Machine-learning estimates for materials that may not exist (not calculations)

| compound | space group | system | functional | remark | result |
|---|---|---|---|---|---|
| amorphous SiO2/HfO2 with an oxide layer of 75% Ta and 25% Ce | - | - | ML-DFT-r2SCAN | a learned potential made the glass; this method failed a lab check; the HfO2 is largely crystalline | threshold shift -0.384 V |
| ScAlF₆ | No. 84 | - | ML-DFT-r2SCAN | - | electron effective mass 10.4 electron masses |
| Ba4Ni3Zn | Pmm2 | - | ML-DFT-r2SCAN | - | formation energy 0.02 eV per atom |
| film of ZrGe₂ on AlGaAs₂(110) | - | - | ML-r²SCAN with HSE06 band edges | this method failed a lab check | electron barrier 0.86 eV |
| YSiTe₃ | No. 2 | - | ML-r²SCAN+rVV10 | - | bulk modulus 22.3 GPa |
| NiAl(110) on ZrSiO₄(100) (zircon structure) | - | - | ML-r²SCAN+rVV10 | this method failed a lab check | work of separation 0.86 J/m² |
| P6/mmm ZrB2(0001) on Fm-3m LiI(111) | - | - | ML-r²SCAN+rVV10 | this method failed a lab check | work of separation 0.76 J/m² |
| Bi₂HgO₄ | No. 2 | - | ML-r²SCAN+rVV10 | - | hole mass 2.31 m_e |
| ZnSe0.5Te0.5/InP0.6875Sb0.3125 on Ge(110) | - | - | ML-HSE06+SOC | this method failed a lab check | hole barrier from the first layer into the second -0.78 eV |
| Sc3InS6 | Cmc21 | (110) surface | ML-RPBE | - | adsorption energy of CO by RPBE -0.35 eV |
| SrMn₄Hg₂BrO₁₀ | No. 2 | - | ML-DFT-r2SCAN | - | hole mass 3.03 m_e |
| Ba₄Mg₃Ag₂ (001) surface | No. 12 | - | ML-RPBE | - | adsorption energy of H by RPBE -0.46 eV |
| InAsSb (Sb content 6.25%)–Hg₀.₅₆₂₅Zn₀.₄₃₇₅Se₀.₆₈₇₅Te₀.₃₁₂₅ heterointerface, strained to GaAs (001) | - | - | ML-HSE06+SOC | this method failed a lab check | hole barrier from the first layer into the second 0.26 eV |
| ScHf₂Se₆ | No. 2 | - | ML-r²SCAN+rVV10 | - | formation energy -1.51 eV per atom |
| CaSiS₂O | No. 148 | neutral Si vacancy (V_Si), Si-rich growth conditions | ML-DFT-r2SCAN | - | formation energy 5.91 eV |
| La₄MnOSe₆ | No. 186 | V_O migration, ion charge: -2, path: the easiest | ML-r²SCAN on a learned potential's paths | - | migration barrier 1.21 eV |